Compound; Symmetry; System; Method; Remark; Result
orthorhombic Ni2Pt3V(PO4)6; Cmc2_1, orthorhombic; -; ML-HSE06 hybrid DFT; -; predicted band gap 2.10 eV
orthorhombic Rb2LiAlBi2; Ibam, orthorhombic; -; ML-r2SCAN+rVV10; -; shear modulus 12.5 GPa
Cs4Zr3Re3S6O6; P1; -; ML-r2SCAN meta-GGA; -; hole mass 5.8 m_e
amorphous Al5N19Ni45W31; -; -; ML-r2SCAN meta-GGA; a learned potential made the glass; density 12.27 g/cm³
La3Hf6V9Cu2; Cmce; -; ML-r2SCAN meta-GGA; -; predicted band gap 0.00 eV
amorphous Si0.86Al0.1Mg0.04O1.91; -; -; an ML model of a learned potential; -; density 2.23 g/cm³
La2CrIr4Si3; P-4m2; -; ML-r2SCAN meta-GGA; -; shear modulus 70 GPa
orthorhombic BaSrCuO3; Pmc2_1, orthorhombic; -; ML-HSE06 hybrid DFT; -; electronic permittivity 4.28
NiAl (110) coating on PbWO4 (101); -; -; ML-r2SCAN+rVV10; this method failed a lab check; work of separation 0.58 J/m²
hexagonal Be5YO6; P-6m2, hexagonal; (10-11) slab; ML-r2SCAN meta-GGA; -; surface energy 1.18 J/m2
rhombohedral Sc3AlV16C14; R-3m, rhombohedral; -; ML-r2SCAN meta-GGA; -; plasma frequency 2.19 eV
Ca3SnO (110) with a BaPd (010) overlayer; -; -; ML-r2SCAN+rVV10 with HSE06 band edges; this method failed a lab check; electron barrier 0.43 eV
β-Al1.25In0.25Ga0.5O3/β-Al1.5Ga0.5O3 on β-Al0.5Ga1.5O3(001); -; -; an ML model of a dielectric-dependent hybrid + spin-orbit coupling; this method failed a lab check; electron barrier from the first layer into the second 0.65 eV
Bi2Se3 (0001)/LaNi2 (111) junction, coincidence cell 2; -; -; ML-r2SCAN+rVV10; this method failed a lab check; work of separation 2.16 J/m²
monoclinic Mg3(CrO4)2·8H2O; C2/m, monoclinic; -; ML-r2SCAN+rVV10; without LO-TO splitting; highest zone-center phonon frequency 3775 cm-1
YIn(AsO4)2; P213; -; ML-HSE06 hybrid DFT; -; predicted band gap 4.82 eV
amorphous SiO2/HfO2 with an oxide layer of 75% Al and 25% Ge; -; -; ML-r2SCAN meta-GGA; "a learned potential made the glass; this method failed a lab check; the HfO2 is largely crystalline"; threshold shift 0.176 V
monoclinic Al5In4FeRu2; P2/m, monoclinic; -; ML-r2SCAN meta-GGA; -; shear modulus 55 GPa
MgS/Al0.1875Ga0.8125As on AlAs0.9375Sb0.0625(110); -; -; ML-HSE06 + spin-orbit coupling; this method failed a lab check; electron barrier from the first layer into the second -0.45 eV
amorphous SiO2/HfO2 with a mixed-oxide dipole layer (75% Ce, 25% P); -; -; ML-r2SCAN meta-GGA; "a learned potential made the glass; this method failed a lab check; the HfO2 is largely crystalline"; threshold shift -0.562 V
monoclinic ZrSi39C40; Cm, monoclinic; -; ML-HSE06 hybrid DFT; -; predicted band gap 2.86 eV
F-43m AlSb(100) on I4/mcm SrS2(001), fit 2; -; -; ML-r2SCAN+rVV10; this method failed a lab check; work of separation 2.20 J/m²
amorphous Ta43Se57; -; -; ML-r2SCAN meta-GGA; a learned potential made the glass; static dielectric constant 17.6
hexagonal ordered Nb2Sn0.5Ge0.5B; P-6m2, hexagonal; (11-22) slab; ML-r2SCAN meta-GGA; -; work function 3.99 eV